Estimated by a model fitted to DFT

| Formula | Space group | System | Method | Result |
|---|---|---|---|---|
| zircon, ZrSiO4 | - | single Mg atom replacing Zr and substitutional Mg on the Si site on neighbouring sites | estimated HSE06 | binding energy (positive if they attract) (Mg_Si(0) + Mg_Zr(0) → Mg_Si–Mg_Zr(0)) 1.56 eV |
| monoclinic HfO2 | P21/c | La_Hf-N_i pair | ML-predicted HSE06 | binding energy associated with La_Hf(0) + N_i(+3) → La_Hf–N_i(+3) 0.79 eV |
| 4H-SiC | - | Au_C-V_C complex | ML-estimated HSE06 | complex binding energy for total charge +2 1.99 eV |
| wurtzite GaN | - | Ba occupying one Ga site paired with substitutional O on the N site at nearest-neighbour distance | surrogate HSE06 | E_B (neutral) 3.58 eV |
| wurtzite AlN | - | nearest-neighbour pair of Cr at an interstitial site and O occupying one N site | estimated HSE06 | Fermi-level-dependent binding energy at the valence band's top -1.96 eV |
| rutile SnO2 | - | Ta_Sn-Te_O pair | surrogate HSE06 | Fermi-level-dependent binding energy at the conduction band's bottom 0.16 eV |
| HfZrO4 | Pc | empty O lattice site next to In on the Hf sublattice, an ordered alloy | ML-HSE06 | binding energy (positive if they attract) (In_Hf(-1) + v_O(-1) → In_Hf–v_O(-2)) 0.92 eV |
| β-Ga2O3 | C2/m | nearest-neighbor pair of Mo at a Ga site and substitutional Fe on the Ga sublattice | estimated HSE06 | binding energy at E_F = the conduction band's bottom 0.05 eV |
| rock-salt MgO | - | C_O-Na_Mg complex | estimated HSE06 | pair binding energy at total charge -3 -1.06 eV |
| monoclinic ZrO2 | P21/c | complex of Ba at a site normally held by Zr and F occupying one O site at nearest-neighbour separation | surrogate HSE06 | E_B (neutral) 4.1 eV |
| rhombohedral LaAlO3 | - | W occupying one La site paired with one C atom in an interstitial position at nearest-neighbour distance | ML-predicted HSE06 | complex binding energy for total charge +1 2.08 eV |
| alpha-SnO | - | substitutional Be on the Sn site directly beside a single Be interstitial | ML-HSE06 | equilibrium binding energy at the conduction band's bottom 2.03 eV |
| zinc-blende GaAs | - | Mg on the Ga sublattice paired with Mg at a site normally held by Ga at nearest-neighbour distance | estimated HSE06 | binding energy evaluated at the conduction band's bottom -0.32 eV |
| c-Si | - | complex of oxygen at a silicon site and a S_Si substitution | surrogate HSE06 | complex binding energy with E_F at mid-gap 2.69 eV |
| bulk 2H-WSe2 | - | complex of an As_Se substitution and Zr replacing a W atom | ML-estimated HSE06 | binding energy with the Fermi level at the conduction band's bottom -1.11 eV |
| cuprite (Cu2O) | - | complex of Li on the Cu site and a Cu interstitial | surrogate HSE06 | binding energy at E_F = the conduction band's bottom 0.22 eV |